Machine-learning estimates, not calculations

surrogate r²SCAN+rVV10 run on Fe(110)/Cu2O(111) stack (remark: this method failed a lab check: a work of adhesion's change between two substrates) finished: work of separation = 2.7 J/m²
surrogate r²SCAN+rVV10 run on P63/mmc Nb2GaC(0001) on Fm-3m TiC(100) finished: work of separation = 4.2 J/m²
surrogate r²SCAN+rVV10 run on Ti(0001) on HfGeO4(001) (scheelite structure) (remark: this method failed a lab check: a work of adhesion's change between two substrates) finished: work of separation = 4.2 J/m²
surrogate r²SCAN+rVV10 run on P-6m2 LiPd(10-10) on F-43m GaAs(110) (remark: this method failed a lab check: work of separation) finished: work of separation = 1.9 J/m²
surrogate r²SCAN+rVV10 run on P-3m1 ZrTe2(0001) on P-3m1 HfS2(0001) (remark: this method failed a lab check: work of separation) finished: work of separation = 0.3 J/m²
surrogate r²SCAN+rVV10 run on Sr(001) on Al2O3(01−12) (corundum structure) (remark: this method failed a lab check: a work of adhesion's change between two substrates) finished: work of separation = 0.9 J/m²
surrogate r²SCAN+rVV10 run on Pd(111)/LiGaO2(010) stack (remark: this method failed a lab check: a work of adhesion's change between two substrates) finished: work of separation = 1.4 J/m²
surrogate r²SCAN+rVV10 run on P-421c Pd4Se(001) on P63mc GaN(10-10) (remark: this method failed a lab check: work of separation) finished: work of separation = 2.3 J/m²
surrogate r²SCAN+rVV10 run on V2C(110)/YbHg(110) finished: work of separation = 2.7 J/m²
surrogate r²SCAN+rVV10 run on NbIr(110)/LaZn5(10-10) finished: work of separation = 3.5 J/m²
surrogate r²SCAN+rVV10 run on Sr2SnS4(100)/TlCl(110) finished: work of separation = 0.5 J/m²
surrogate r²SCAN+rVV10 run on NbP(001)/Pd(111) finished: work of separation = 5.1 J/m²
surrogate r²SCAN+rVV10 run on Al(111)/Nb(110) finished: work of separation = 3.6 J/m²
surrogate r²SCAN+rVV10 run on ZrS2(0001)/AlN(0001)A finished: work of separation = 1.4 J/m²
surrogate r²SCAN+rVV10 run on P63/mmc TaS2(0001) on Im-3m Ta(100) finished: work of separation = 3.2 J/m²
surrogate r²SCAN+rVV10 run on CoPt(101)/KNdTe2(10-14) (remark: this method failed a lab check: work of separation) finished: work of separation = 1.4 J/m²